Estimates, from a fitted model

NiBi2O4 has an ML-estimated maximum zone-centre phonon frequency that is 651 cm⁻¹.